A fitted model's guesses

Compound  Space group  Method  Result
hexagonal titanium vanadium zinc carbide TiVZnC  P63mc  ML-r2SCAN meta-GGA  unscreened plasma frequency 3.08 eV
trigonal rubidium hafnium nitride RbHf7N8  P-3m1  ML-r2SCAN meta-GGA  unscreened plasma frequency 4.41 eV
Zr3MgIn  Cmcm  ML-r2SCAN meta-GGA  unscreened plasma frequency 2.81 eV
CuTe2  P21/m  ML-r2SCAN meta-GGA  unscreened plasma frequency 3.69 eV
SrAu4SnIn  I-4m2  ML-r2SCAN meta-GGA  unscreened plasma frequency 4.75 eV
tetragonal calcium chromium cobalt silicide Ca4Cr3Co6Si3  P-4m2  ML-r2SCAN meta-GGA  unscreened plasma frequency 1.99 eV
hexagonal Na-La-Pb compound NaLaPb2  P-6m2  ML-r2SCAN meta-GGA  unscreened plasma frequency 2.49 eV
Pt12Cu3Zn  P4/mmm  ML-r2SCAN meta-GGA  unscreened plasma frequency 5.59 eV
monoclinic Y4PtTeS2  P2/m  ML-r2SCAN meta-GGA  unscreened plasma frequency 2.78 eV
Nb6AlCr9Co3Pd4  P4mm  ML-r2SCAN meta-GGA  unscreened plasma frequency 2.34 eV
tetragonal BaAl7GaRh5Au  P4/mmm  ML-r2SCAN meta-GGA  unscreened plasma frequency 4.19 eV
rhombohedral ScTa2CN2  R-3m  ML-r2SCAN meta-GGA  unscreened plasma frequency 6.58 eV
orthorhombic lanthanum tin antimonide LaSnSb  Cmcm  ML-r2SCAN+rVV10  unscreened plasma frequency 4.35 eV
monoclinic Ba-Sr-Ag-Pd compound Ba9Sr3Ag2Pd2  P21  ML-r2SCAN meta-GGA  unscreened plasma frequency 1.13 eV
tetragonal calcium silver bismuth nitride Ca4Ag3Bi8N  P4/nmm  ML-r2SCAN+rVV10  unscreened plasma frequency 4.69 eV
cubic Ti2Ga2CuPdRu2  F-43m  ML-r2SCAN meta-GGA  unscreened plasma frequency 3.67 eV
orthorhombic Ca-Pd-Pt compound Ca2Pd2Pt  Immm  ML-r2SCAN meta-GGA  unscreened plasma frequency 3.59 eV
La3YTa12As16  P4mm  ML-r2SCAN meta-GGA  unscreened plasma frequency 3.19 eV
orthorhombic GeTa4Ir  Amm2  ML-r2SCAN meta-GGA  unscreened plasma frequency 3.21 eV
Hf2TaNb5  I4/mmm  ML-r2SCAN meta-GGA  unscreened plasma frequency 6.49 eV
BaNiSb3  Cmcm  ML-r2SCAN+rVV10  unscreened plasma frequency 3.77 eV
orthorhombic Ba-Pd-Ag compound Ba3Pd2Ag3  Cmcm  ML-r2SCAN meta-GGA  unscreened plasma frequency 2.49 eV
monoclinic platinum arsenide Pt5As  C2/m  ML-r2SCAN meta-GGA  unscreened plasma frequency 3.91 eV
orthorhombic Li-In-Co-Rh compound LiIn12CoRh10  Imm2  ML-r2SCAN, from the Fermi surface  direction-averaged plasma frequency 3.33 eV
hexagonal hafnium palladium phosphide Hf5Pd19P12  P-62m  ML-r2SCAN meta-GGA  unscreened plasma frequency 2.01 eV
orthorhombic hafnium chromium silicide Hf2Cr4Si5  Ibam  ML-r2SCAN meta-GGA  unscreened plasma frequency 1.65 eV
rhombohedral aluminum indium copper telluride Al4In6CuTe  R3m  ML-r2SCAN meta-GGA  unscreened plasma frequency 5.88 eV
monoclinic barium magnesium scandium silicide Ba3MgSc8Si8  Cm  ML-r2SCAN meta-GGA  unscreened plasma frequency 1.09 eV
orthorhombic magnesium iridium boride Mg6Ir11B6  Imm2  ML-r2SCAN meta-GGA  unscreened plasma frequency 3.55 eV
orthorhombic lanthanum samarium silver boride LaSmAgB3  Fmmm  ML-r2SCAN meta-GGA  unscreened plasma frequency 3.22 eV
monoclinic barium strontium silver nitride Ba15Sr5Ag8N4  P21/c  ML-r2SCAN meta-GGA  unscreened plasma frequency 1.15 eV
tetragonal Ta-Tb compound TaTb  P4/mmm  ML-r2SCAN meta-GGA  unscreened plasma frequency 4.73 eV